# Properties predicted by machine learning

[ML-r2SCAN+rVV10] Li3ThTaSe3S3 in #2: me* = 1.02 m₀